Machine-learning estimates, not calculations

crystal; symmetry; case; method; remark; result
θ-aluminum oxide; C2/m; interstitial Ru diffusion, q = +2; ML-HSE06; -; migration barrier 1.3 eV
tetragonal STO; -; As–Zr complex (As_O–Zr_Ti); surrogate HSE06; -; binding energy for (As_O-Zr_Ti)^+7 from As_O^+7 + Zr_Ti^0 (positive = bound) 0.07 eV
HfO2; Pca21; Fe migration by the interstitial mechanism, polar orthorhombic, charge +2; surrogate r²SCAN; -; migration barrier 2.37 eV
rutile titanium dioxide; P42/mnm; Mg–P complex (Mg_Ti–P_O); ML-HSE06; shallow levels aren't counted; trap level E_t − E_v (+3/+5) 1.47 eV
β-gallium(III) oxide; C2/m; Ti–H complex (Ti_Ga–H_i); ML-HSE06; -; binding energy for Fermi level at the host's own trapped hole's level (positive = bound) -0.39 eV
zincblende boron nitride; -; Ga–W complex (Ga_B–W_B); ML-HSE06; -; binding energy for neutral defects (positive = bound) 0.42 eV
beta-silicon nitride; -; La–O complex (La_Si–O_i); ML-predicted HSE06; -; binding energy for (La_Si-O_i)^-1 from La_Si^-1 + O_i^0 (positive = bound) 1.15 eV
silicon; -; Ni–Ni complex (Ni_i–Ni_i); ML-HSE06; -; binding energy for Fermi level in the middle of the gap (positive = bound) 0.12 eV
α-SnO; P4/nmm; C on O's site next to a vacancy of Sn; ML-predicted HSE06; shallow levels aren't counted; trap level E_t − E_v (+2/+3) 0.36 eV
monoclinic ordered Hf0.5Zr0.5O2; Pc; As–Cd complex (As_O–Cd_Hf), ordered arrangement of the alloy atoms; ML-predicted HSE06; shallow levels aren't counted; trap level E_t − E_v (+5/+6) 0.07 eV
wurtzite AlN; P63mc; Be on Al's site next to La on Al's site; estimated HSE06; -; binding energy for (Be_Al-La_Al)^+1 from Be_Al^0 + La_Al^+1 (positive = bound) 0.89 eV
monoclinic zirconium dioxide; P21/c; interstitial Ge diffusion, q = +2; ML-r²SCAN; -; migration barrier 2.9 eV
4H-silicon carbide; -; Lu–Fe complex (Lu_C–Fe_i); estimated HSE06; -; binding energy for (Lu_C-Fe_i)^0 from Lu_C^-1 + Fe_i^+1 (positive = bound) 1.28 eV
gallium nitride; -; interstitial Mn diffusion, q = +3; surrogate r²SCAN; -; migration barrier 1.31 eV
α-quartz SiO2; P3221; Sr on Si's site next to interstitial Fe; ML-HSE06; -; binding energy for (Sr_Si-Fe_i)^-1 from Sr_Si^-2 + Fe_i^+1 (positive = bound) 3.05 eV
2H-molybdenum disulphide; P63/mmc; Be–N complex (Be_Mo–N_S); ML-HSE06; shallow levels aren't counted; trap level E_t − E_v (-2/-1) 0.86 eV
bixbyite indium(III) oxide; Ia-3; vacancy-mediated Na diffusion on the In sublattice, q = -5; estimated r²SCAN; -; migration barrier 1.93 eV
indium phosphide; -; interstitial Lu diffusion, q = +1; ML-predicted r²SCAN; -; migration barrier 1.24 eV
ZnTe; F-43m; Si migration by the interstitial mechanism, zinc-blende, charge +2; surrogate r²SCAN; -; migration barrier 0.91 eV
fluorite calcium fluoride; -; Mg–P complex (Mg_Ca–P_F); estimated HSE06; -; binding energy for (Mg_Ca-P_F)^+2 from Mg_Ca^0 + P_F^+2 (positive = bound) 1.21 eV
zinc oxide; -; C–Cl complex (C_O–Cl_O); estimated HSE06; -; binding energy for (C_O-Cl_O)^+1 from C_O^0 + Cl_O^+1 (positive = bound) 0.23 eV
cuprite copper(I) oxide; -; Cd–Cu complex (Cd_Cu–Cu_i); ML-HSE06; -; binding energy for (Cd_Cu-Cu_i)^+2 from Cd_Cu^+1 + Cu_i^+1 (positive = bound) -0.38 eV
wurtzite beryllium oxide; -; La–Sr complex (La_Be–Sr_Be); estimated HSE06; shallow levels aren't counted; trap depth E_c − E_t (-3/-1) 0.46 eV
gallium arsenide; -; S–W complex (S_As–W_Ga); ML-HSE06; -; binding energy for (S_As-W_Ga)^+1 from S_As^+1 + W_Ga^0 (positive = bound) 0.41 eV
quartz-type germania; -; Na–Sc complex (Na_Ge–Sc_Ge); ML-predicted HSE06; shallow levels aren't counted; trap level E_t − E_v (-1/0) 2.25 eV
cubic yttria; -; C–F complex (C_O–F_O); ML-predicted HSE06; -; binding energy for (C_O-F_O)^-1 from C_O^-2 + F_O^+1 (positive = bound) 1.01 eV
CuAu-type In0.5Ga0.5As; -; N–Ti complex (N_As–Ti_In), ordered arrangement of the alloy atoms; ML-predicted HSE06; -; binding energy for (N_As-Ti_In)^-1 from N_As^0 + Ti_In^+1 + 2 e⁻ (positive = bound) -0.04 eV